Properties predicted by machine learning

ML-hybrid DFT (HSE06) run on SiS2 (silicon disulfide) (I-42d, No. 122), Fe_{Si} center (remark: further charges may be stable) finished: transition level above valence band (+1/0) = 0.1 eV
ML-r2SCAN+rVV10 with HSE06 band edges run on RbCdBr3 (rubidium cadmium bromide) (C2/c, No. 15), Br_{i} center (remark: further charges may be stable) finished: transition level above valence band (+1/0) = 1.4 eV
ML-hybrid DFT (HSE06) run on Cd2SeS (P-4m2), Cl on Se's site (remark: further charges may be stable) finished: transition level above valence band (+1/0) = 1.7 eV
ML-r2SCAN+rVV10 with HSE06 band edges run on MoS2 (molybdenum disulphide) (R3m, No. 160), Cl_{S} center (remark: further charges may be stable) finished: transition level above valence band (+1/0) = 1.0 eV
ML-r2SCAN with HSE06 band edges run on matlockite-type neodymium oxychloride, O_{Cl} center (remark: further charges may be stable; 4f levels left out) finished: transition level above valence band (+1/0) = 1.9 eV
ML-hybrid DFT (HSE06) run on In1 La3 Si1 Te7 (P63, No. 173), Br_{Te} center (remark: further charges may be stable) finished: transition level above valence band (+1/0) = 1.2 eV
ML-hybrid DFT (HSE06) run on Be2 Se3 Zn1 (Cc, No. 9), W_{Zn} center (remark: further charges may be stable) finished: transition level above valence band (+1/0) = 1.6 eV
ML-r2SCAN with HSE06 band edges run on CuAlO2 (cuprous aluminate) (R-3m, No. 166), H_{i} center (remark: further charges may be stable) finished: transition level above valence band (+1/0) = 1.0 eV